Machine-learning estimates, not calculations

| Formula | Symmetry | System | Method | Remark | Result |
|---|---|---|---|---|---|
| alpha-Al2O3 | R-3c | substitutional Li on the Al site in the first coordination shell of Zr occupying one Al site | surrogate HSE06 | shallow levels aren't counted | energy of the -1/-2 transition below the conduction band bottom 0.97 eV |
| wurtzite GaN | - | interstitial Be with a single Be interstitial as its nearest neighbour | ML-estimated HSE06 | shallow levels aren't counted | E_C − ε(+2/+1) 0.16 eV |
| zinc-blende GaP | - | S_P-Ta_Ga pair | ML-estimated HSE06 | shallow levels aren't counted | energy of the +1/0 transition below the conduction band bottom 0.46 eV |
| 4H-SiC | - | Au at a C site paired with a P atom occupying a C site | surrogate HSE06 | shallow levels aren't counted | distance of the 0/-1 level below the conduction band 0.97 eV |
| diamond cubic Si | Fd-3m | Li on Si's site next to Zn on Si's site | ML-HSE06 | shallow levels aren't counted | ε(+1/0) measured down from the conduction band edge 1.09 eV |
| rutile GeO2 | - | substitutional carbon on the oxygen sublattice paired with an iron interstitial | ML-HSE06 | shallow levels aren't counted | +6/+4 level below the conduction band minimum 3.19 eV |
| monoclinic HfO2 | - | vacant Hf site beside La substituting for Hf | estimated HSE06 | shallow levels aren't counted | ε(-3/-5) measured down from the conduction band edge 3.13 eV |